ML-r²SCAN gives Rb6LiMg16P13 in P2_1 (temp. 300 K) an isotopically pure lattice thermal conductivity of 1.6 W/mK.

ML-r²SCAN gives the (101) surface plane of BaRh2Ge2 in I4/mmm an electron work function of 4.1 eV.

an ML model of the study of adsorption in HSE06 (starting from r2SCAN's structures) predicts that the (112) surface plane of AgCu6Si2 in P4/mmm has a ΔE_S* (HSE06) of -1.2 eV.

ML-r2SCAN+rVV10 gives RaGa2Te4 in P-42m a m_e* of 0.25 mₑ.

ML-r²SCAN gives GeSbTeSe glass (atomic ratio Ge:Sb:Te:Se = 14:10:37:39) (remark: a learned potential made the glass) an ε_s of 19.

ML-r²SCAN predicts that Ca3Pd15Bi2 in P6_3/mmc has a modulus of rigidity (G) of 35 GPa.

ML-r2SCAN with HSE06 band edges predicts that the interface between YGa2 and 3C-SiC(001) (remark: this method failed a lab check) has a Schottky barrier height for electrons of 0.5 eV.

ML-r²SCAN predicts that PdAgSb4 in P2_1/c has a bulk elastic modulus of 78 GPa.